Approximate values from a learned model for possibly hypothetical materials:

We ran ML-r2SCAN on La4P3Nb4 (P-1) and found that its highest plasma frequency is 2.26 eV.
When the hafnium germanide Hf$_2$Ge (#87) is calculated with ML-r2SCAN, the highest plasma frequency is 4.63 eV.
When La$_3$Pd$_2$PtIn$_3$ intermetallic (#189) is calculated with ML-r2SCAN, the highest plasma frequency is 4.04 eV.
We ran ML-r2SCAN on Mg2Sc7Ni3Ge21Ru (P4mm) and found that its highest plasma frequency is 4.45 eV.
We ran ML-r2SCAN on the tantalum tin antimonide Ta$_6$SnSb$_2$ (#189) and found that its highest plasma frequency is 2.87 eV.
We ran ML-r2SCAN on Sc35Cr4As10 (P4/nmm) and found that its highest plasma frequency is 1.64 eV.
We ran ML-r2SCAN on Rh$_3$Sn$_2$Mn intermetallic (#123) and found that its highest plasma frequency is 4.49 eV.
When Li$_6$Dy$_3$PbAu$_3$ intermetallic (#4) is calculated with ML-r2SCAN, the highest plasma frequency is 2.17 eV.
When Ca$_3$FeGa$_3$Sn$_2$ intermetallic (#189) is calculated with ML-r2SCAN, the highest plasma frequency is 2.27 eV.
We ran ML-r2SCAN on Ni$_4$Pt$_4$In intermetallic (#139) and found that its highest plasma frequency is 5.28 eV.
When ZnSc$_3$Ru$_2$ intermetallic (#123) is calculated with ML-r2SCAN, the highest plasma frequency is 5.42 eV.
When Y$_7$Au$_2$Ga intermetallic (#156) is calculated with ML-r2SCAN, the highest plasma frequency is 1.68 eV.